Estimates, from a fitted model

# ML-estimated Poisson ratio
RbSnBr5 = 0.28
Rh4Sb4.76Mn7.24 = 0.34
B2Co3Zn = 0.27
Ag0.96Sn0.04 = 0.37
Mg0.95Mn0.05H2O2 = 0.18
V3Pt5 = 0.28
NH2ClO5 = 0.30
Zr2V3C3O2 = 0.27
ErZrNb = 0.33
DyNbV = 0.35
ZrNb4N4C = 0.26
FeTiV = 0.33
H7ClSc6N4 = 0.24
Gd3SbS2O = 0.29
SmNaBPO6 = 0.28
Mg0.99Mn0.01O2H2 (space group No. 164) = 0.17
NiCrIr = 0.27
In4Hg3NO11 = 0.37
La4FeSb2Te10 (space group No. 57) = 0.28
CuSi2 = 0.28
BiH3 = 0.28
Al2Mg3Ge3O12 = 0.28
TaTiWN = 0.28
CO1.88S0.12 (space group Pa-3) = 0.31
Nb3Si2 = 0.24
TeSi2 = 0.25
Na3CdBrCl4 = 0.30
Zn4GeS6 = 0.27
Ga0.3333Co0.29Pd0.5752Au0.1015 = 0.35
AgCsSe2 (space group I-42d) = 0.31
AlTi2 = 0.27
Zn2Si5N8 = 0.24